Surrogate-model predictions

Sc5Ge3(0001)/InSe(0001) (P-6m2) was studied in ML-r2SCAN+rVV10 (remark: this method failed a lab check: work of separation), where its work of separation equals 1.9 J/m².

AlAsO4(0001)/SrCl2(111) was studied in ML-r2SCAN+rVV10, where its work of separation equals 1 J/m².

cubic ZrO2(110)/MoO3(100) was studied in ML-r2SCAN+rVV10, where its work of separation equals 0.7 J/m².

Within ML-r2SCAN+rVV10, PtGe(101)/Mo2C(101) is found to have a work of separation of 3.4 J/m².

RbLaS2(0001)/SnO2(101) was studied in ML-r2SCAN+rVV10, where its work of separation equals 0.4 J/m².

ZrSi(010)/DyH2(110) was studied in ML-r2SCAN+rVV10, where its work of separation equals 1.6 J/m².

Within ML-r2SCAN+rVV10, Pm-3m ScRh3(110) on Fm-3m Cu(100) is found to have a work of separation of 3.5 J/m².

Cu(111)/Nb3Pt(111) was studied in ML-r2SCAN+rVV10, where its work of separation equals 3.6 J/m².

Within ML-r2SCAN+rVV10, IrGe4(10-10)/Mo3B2(100) is found to have a work of separation of 3.6 J/m².

P42/mnm Ti2N(110) on P63/mmc Hf2S(0001) was studied in ML-r2SCAN+rVV10, where its work of separation equals 3.7 J/m².

RaF2(111)/Si(111) was studied in ML-r2SCAN+rVV10, where its work of separation equals 1.5 J/m².

Within ML-r2SCAN+rVV10, Nb3Sn(110)/Ta2N(10-10) is found to have a work of separation of 5 J/m².

ZnTe(100)/ScPdSb(100) was studied in ML-r2SCAN+rVV10, where its work of separation equals 1.2 J/m².

Within ML-r2SCAN+rVV10, I-42d CuAlTe2(110) on Fm-3m Cs2ZrCl6(110) is found to have a work of separation of 0.2 J/m².

Within ML-r2SCAN+rVV10, Ir4Si5(001)/TaN(10-11) (P-6m2) is found to have a work of separation of 3.8 J/m².

P63mc CdS(10-10) on Pnma Sr2Sn(101) was studied in ML-r2SCAN+rVV10, where its work of separation equals 1.4 J/m².

Pt(111)/body-centered cubic W(100) was studied in ML-r2SCAN+rVV10, where its work of separation equals 5.8 J/m².

NbSi2(0001)/tetragonal MoO2(101) was studied in ML-r2SCAN+rVV10, where its work of separation equals 2.7 J/m².

Within ML-r2SCAN+rVV10, PtSi(101)/GaAs(110) (remark: this method failed a lab check: work of separation) is found to have a work of separation of 1.4 J/m².

Ti(0001)/MoN(0001) (δ-MoN structure) was studied in ML-r2SCAN+rVV10 (remark: this method has passed no lab check, and failed one on pairs that react), where its work of separation equals 5.9 J/m².

Within ML-r2SCAN+rVV10, Pca21 HfO2(210) on Pna21 CdP2(110) is found to have a work of separation of 1 J/m².

PtTe2(0001)/As2Te3(001) was studied in ML-r2SCAN+rVV10 (remark: this method failed a lab check: work of separation), where its work of separation equals 0.3 J/m².

Within ML-r2SCAN+rVV10, Pnma MoGe2(001) on Pmn21 Cu2CdSiS4(110) (remark: this method failed a lab check: work of separation) is found to have a work of separation of 1.3 J/m².

Within ML-r2SCAN+rVV10, TiAlN2(110) [rock salt (100)]/RuO2(100) is found to have a work of separation of 2.8 J/m².

Pm-3m CsPbCl3(100) on R-3m CaCN2(11-20) was studied in ML-r2SCAN+rVV10, where its work of separation equals 0.8 J/m².

In(101) on Mo2B(101) (CuAl2 structure) was studied in ML-r2SCAN+rVV10 (remark: this method has passed no lab check, and failed one on pairs that react), where its work of separation equals 2.7 J/m².

Within ML-r2SCAN+rVV10, Au(111)/RbLaO2(0001) (remark: this method failed a lab check: work of separation) is found to have a work of separation of 0.5 J/m².

CsAgO(110)/As2Te3(001) was studied in ML-r2SCAN+rVV10, where its work of separation equals 0.3 J/m².

Within ML-r2SCAN+rVV10, Na(110)/RuO2(101) (rutile structure) (remark: this method has passed no lab check, and failed one on pairs that react) is found to have a work of separation of 1.9 J/m².

Within ML-r2SCAN+rVV10, Ag3Sn(100)/cubic ZrO2(111) (remark: this method failed a lab check: work of separation) is found to have a work of separation of 0.6 J/m².

Within ML-r2SCAN+rVV10, ScB2(10-11)/NbRu(101) is found to have a work of separation of 4.8 J/m².

YSe(100)/InP(110) was studied in ML-r2SCAN+rVV10 (remark: this method failed a lab check: work of separation), where its work of separation equals 1.1 J/m².